Machine-learning estimates, not calculations

Task: estimate the ML-predicted HSE06 result for a complex of niobium incorporated on the hafnium sublattice and silicon incorporated on the hafnium sublattice in ferroelectric orthorhombic HfO<sub>2</sub>.
Answer: binding energy (positive if they attract) (Nb_Hf(+1) + Si_Hf(+1) + h⁺ → Nb_Hf–Si_Hf(+3)) 0.28 eV

Task: estimate the ML-predicted HSE06 result for C on Mg's site next to Ti on Mg's site in MgO (Fm-3m) (remark: shallow levels aren't counted).
Answer: transition level above valence band (+3/+2) 3.27 eV

Q: What does estimated r2SCAN give for migration of the fluorine interstitial in bixbyite Sc<sub>2</sub>O<sub>3</sub> (+1 charge state)?
A: The migration barrier is 2.22 eV.

Task: estimate the surrogate HSE06 result for diffusion of the Mo<sub>C</sub>-Vac<sub>C</sub> complex in 4H-SiC (neutral).
Answer: migration barrier 5.1 eV

Q: What does ML-HSE06 give for a complex of zinc incorporated on the aluminum sublattice and the fluorine interstitial in α-Al<sub>2</sub>O<sub>3</sub> (R-3c) (remark: shallow levels aren't counted)?
A: The transition level above valence band (+2/+1) is 0.19 eV.

Q: What does surrogate HSE06 give for a complex of lutetium incorporated on the aluminum sublattice and tellurium incorporated on the nitrogen sublattice in AlN?
A: The binding energy (positive if they attract) (Lu_Al(0) + Te_N(0) → Lu_Al–Te_N(0)) is 0.47 eV.

Q: What does estimated HSE06 give for a complex of lanthanum incorporated on the zirconium sublattice and the manganese interstitial in monoclinic ZrO<sub>2</sub>?
A: The binding energy (positive if they attract) (Fermi level at the host's own trapped hole's level) is 0.23 eV.

Task: estimate the estimated HSE06 result for a complex of the chromium interstitial and the vanadium interstitial in GaN.
Answer: binding energy (positive if they attract) (Cr_i(+1) + vanadium_i(+1) → Cr_i–vanadium_i(+2)) 0.6 eV

Task: estimate the ML-predicted HSE06 result for a complex of tungsten incorporated on the zinc sublattice and a sulfur vacancy defect in zinc-blende ZnS (F-43m) (remark: shallow levels aren't counted).
Answer: transition level above valence band (+1/0) 1.75 eV

Task: estimate the ML-predicted HSE06 result for Sc on Cu's site next to a vacancy of O in Cu2O (Pn-3m).
Answer: binding energy (positive if they attract) (Sc_Cu(+2) + v_O(0) → Sc_Cu–v_O(+2)) 0.06 eV

Task: estimate the ML-predicted HSE06 result for F on Te's site next to Si on Cd's site in zinc-blende CdTe (F-43m).
Answer: binding energy (positive if they attract) (F_Te(+1) + Si_Cd(0) → F_Te–Si_Cd(+1)) 1.1 eV

Q: What does ML-estimated HSE06 give for interstitial Cr next to interstitial K in CuAu-I ordered InGaAs2 (P-4m2) (an ordered alloy)?
A: The binding energy (positive if they attract) (Fermi level at the conduction band's bottom) is -0.08 eV.

Task: estimate the ML-predicted HSE06 result for C on Sr's site next to Cd on Ti's site in tetragonal SrTiO3 (I4/mcm) (remark: shallow levels aren't counted).
Answer: transition level above valence band (+2/0) 0.79 eV

Task: estimate the ML-HSE06 result for Ti on La's site next to interstitial Ni in rhombohedral LaAlO3 (R-3c).
Answer: binding energy (positive if they attract) (between neutral defects) 1.05 eV

Task: estimate the ML-r2SCAN result for diffusion of the Sr<sub>B</sub>-Vac<sub>B</sub> complex in zinc-blende BN (-4 charge state).
Answer: migration barrier 3.66 eV

Task: estimate the estimated HSE06 result for P on In's site next to a vacancy of Zn in InGaZnO4 (P2/m) (an ordered alloy) (remark: shallow levels aren't counted).
Answer: transition level below conduction band (+2/+1) 2.39 eV

Q: What does estimated HSE06 give for a complex of iron incorporated on the silicon sublattice and lithium incorporated on the silicon sublattice in beta-Si<sub>3</sub>N<sub>4</sub> (P6<sub>3</sub>/m) (remark: shallow levels aren't counted)?
A: The transition level above valence band (-2/-3) is 2.51 eV.

Task: estimate the ML-r2SCAN result for migration of the lutetium interstitial in zircon-type HfSiO<sub>4</sub> (+3 charge state).
Answer: migration barrier 1.31 eV

Q: What does surrogate HSE06 give for migration of the hafnium interstitial in wurtzite BeO (+4 charge state)?
A: The migration barrier is 2.85 eV.

Q: What does estimated HSE06 give for migration of the niobium interstitial in GaAs (+1 charge state)?
A: The migration barrier is 1.52 eV.

Q: What does surrogate HSE06 give for a complex of arsenic incorporated on the molybdenum sublattice and tin incorporated on the molybdenum sublattice in molybdenite (MoS<sub>2</sub>) (P6<sub>3</sub>/mmc)?
A: The binding energy (positive if they attract) (Fermi level at the valence band's top) is 0.36 eV.

Task: estimate the estimated HSE06 result for a complex of bromine incorporated on the oxygen sublattice and zinc incorporated on the germanium sublattice in rutile GeO<sub>2</sub> (remark: shallow levels aren't counted).
Answer: transition level below conduction band (+1/0) 2.96 eV

Task: estimate the estimated r2SCAN result for diffusion of the W<sub>Ru</sub>-Vac<sub>Ru</sub> complex in Ru.
Answer: migration barrier 2.45 eV

Task: estimate the ML-estimated HSE06 result for a complex of silicon incorporated on the boron sublattice and tantalum incorporated on the boron sublattice in cubic BAs (F-43m) (remark: shallow levels aren't counted).
Answer: transition level above valence band (+3/+2) 0.23 eV

Task: estimate the estimated HSE06 result for a complex of magnesium incorporated on the lanthanum sublattice and magnesium incorporated on the lanthanum sublattice in hexagonal La<sub>2</sub>O<sub>3</sub> (P-3m1).
Answer: binding energy (positive if they attract) (Mg_La(0) + Mg_La(0) → Mg_La–Mg_La(0)) 0.7 eV

Q: What does ML-estimated HSE06 give for Ag on Si's site next to interstitial Cr in diamond cubic Si (Fd-3m)?
A: The binding energy (positive if they attract) (Ag_Si(-2) + Cr_i(+1) → Ag_Si–Cr_i(-1)) is 1.64 eV.

Task: estimate the surrogate HSE06 result for C on Ga's site next to Si on Ga's site in zinc-blende GaP (F-43m) (remark: shallow levels aren't counted).
Answer: transition level above valence band (+2/0) 1.21 eV

Task: estimate the estimated HSE06 result for a complex of aluminum incorporated on the indium sublattice and arsenic incorporated on the indium sublattice in InP.
Answer: binding energy (positive if they attract) (Al_In(0) + As_In(0) → Al_In–As_In(0)) 0.07 eV

Task: estimate the surrogate r2SCAN result for migration of the zinc interstitial in anatase TiO<sub>2</sub> (neutral).
Answer: migration barrier 0.8 eV

Task: estimate the ML-estimated HSE06 result for a complex of tin incorporated on the zinc sublattice and tantalum incorporated on the zinc sublattice in ZnO.
Answer: binding energy (positive if they attract) (Fermi level at the valence band's top) -2.21 eV

Task: estimate the ML-predicted r2SCAN result for migration of the gallium interstitial in bulk 2H-WS<sub>2</sub> (-1 charge state).
Answer: migration barrier 1.17 eV

Task: estimate the ML-predicted HSE06 result for a complex of germanium incorporated on the aluminum sublattice and an arsenic vacancy defect in AlAs (remark: shallow levels aren't counted).
Answer: transition level above valence band (+2/0) 0.91 eV